Estimates from a network trained on simulations for known or invented materials

ML-r²SCAN with HSE06's shift run on amorphous Ge40Sb16S44 (remark: a learned potential made the glass; this method failed a lab check) finished: estimated Tauc gap = 0.72 eV
ML-r²SCAN run on SnLa2Ag2S6 (space group C2/m) finished: hole mass = 0.79 m_e
ML-r²SCAN+rVV10 run on amorphous Ta67Si33 oxynitride with 29% N (remark: a learned potential made the glass) finished: formation energy = -2.41 eV/atom
ML-r²SCAN with HSE06's shift run on a-Sb0.56Se0.38Te0.06 (remark: a learned potential made the glass; this method failed a lab check) finished: estimated Tauc gap = 0.61 eV
ML-HSE run on MnLa2P4 (space group Pnma) finished: estimated band gap = 0.00 eV
ML-GGA-PBEsol run on PtMo3Si5 (1 3 0) surface (space group C2) finished: surface energy = 2.23 J/m²
ML-DD-RSH-CAM run on RuP3 (space group P-1), Ga on P's site (remark: further charges may be stable) finished: transition level above valence band (+1/0) = 0.46 eV
ML-r²SCAN+rVV10 run on Ga3Ru4Ta (space group I4/mmm) finished: estimated band gap = 0.00 eV
ML-r²SCAN run on NpYCa2N4 (space group P2/m) finished: mean electron effective mass = 1.10 electron masses
ML-HSE run on VAg3Se2S2 (space group Cmm2), Se monovacancy (remark: further charges may be stable) finished: transition level above valence band (+1/0) = 0.01 eV
ML-r²SCAN run on Sn3Pd4MgY2 (space group P-4m2) finished: formation energy = -0.76 eV per atom
ML-r²SCAN+rVV10 run on P (space group R-3m), dilute Cu solute finished: heat of solution from its element = 0.88 eV
ML-r²SCAN with HSE06 band edges run on CaAs2O6 (space group P6_3/mcm), Fe substituting for As, in the growth that favours it most (remark: further charges may be stable) finished: formation energy with Fermi level in mid gap = 1.50 eV
an ML model of a learned potential run on a-Se0.5Ge0.27Sb0.23 finished: density = 4.94 g/cm³
ML-r²SCAN run on La2MgTiO6 (space group P21/c) finished: electronic permittivity = 4.80
ML-r²SCAN with HSE06 band edges run on chalcopyrite SnBeP2, B substituting for Sn (remark: further charges may be stable) finished: transition level above valence band (0/-1) = 0.03 eV